Estimates from a network trained on simulations for possibly hypothetical materials (not calculations):

KNa6ScI9Cl (I-42m); ML-r²SCAN + SOC; valence spin splitting coefficient α: 0.086 eV Å
Sr3La4ZnGa2O13 (P2_12_12_1); ML-r²SCAN + SOC; valence spin splitting coefficient α: 0.081 eV Å
Ba2AgSb (Fm-3m); ML-r²SCAN + SOC; valence spin splitting coefficient α: 0.000 eV Å
K2RbRhF6 (C2); ML-r²SCAN + SOC; valence spin splitting coefficient α: 0.066 eV Å